About these data: all values are estimated by a machine-learned model of the named method and are neither calculated nor measured. Some random noise has been added.

As for amorphous HfO2 on Si(001) with As on the Si sublattice at the interface (remark: an idealized interface; a learned potential made the glass), the dopant segregation energy (best interface site relative to the semiconductor interior, negative if the interface is preferred) with surrogate r2SCAN comes out at -0.66 eV.
Evaluating the bulk-to-interface transfer energy (dopant energy at the best interface site minus that in the semiconductor) for B at a site normally held by Si at the interface that Si(111) forms with Os (remark: an idealized interface) with surrogate r2SCAN gives -0.4 eV.
Surrogate r2SCAN+rVV10 puts the impurity-modified work of separation for an overlayer of W(110) on TiC(110) (rock salt structure) with C at a dose of 1.1e15 cm^-2 at the buried interface (remark: this method has passed no lab check, and failed one on pairs that react) at about 3.6 J/m2.
The entry for the Tl/SiGe(110) heterointerface hosting Mg on the Si sublattice (remark: an idealized interface) records the surrogate r2SCAN solute segregation energy (energy with the dopant at its preferred interface site less that with it in the semiconductor) as about -1.4 eV.
Surrogate r2SCAN+rVV10 puts the interfacial work of separation for the Ag(111)/IrO2(100) (rutile structure) stack with 4.2 atoms/nm² of B between the layers (remark: this method has passed no lab check, and failed one on pairs that react) at about 0.81 J/m².
The surrogate r2SCAN prediction for the segregation energy per atom (most stable interface position minus a position inside the semiconductor) of the Ge-on-Si substitution at the interface of Zr on Si(111) (remark: an idealized interface) is -0.02 eV.
When the nearest-neighbour configuration of an adsorbed Al atom and a single vanadium adatom in monolayer MoS2 is treated with surrogate HSE06, the pair dissociation energy (energy needed to split the neutral pair into isolated neutral defects) is 2.8 eV.
The short answer is that the surrogate r2SCAN segregation energy (energy change on moving the dopant from inside the semiconductor to its most stable interface site) for Zn occupying one Si site at the interface that Si(001) forms with PdGa5 (remark: an idealized interface) is -2.1 eV.
Based on surrogate r2SCAN, the best-site segregation energy for the S_i defect at the junction of Pb (fcc) and Si(001) (remark: an idealized interface) is estimated at -2.5 eV.
For the Co(0001)-on-rock salt-type TiC(110) interface carrying N at 5.7 atoms per nm² (remark: not checked against measurements), surrogate r2SCAN gives the relaxed separation work as 4.14 J/m².
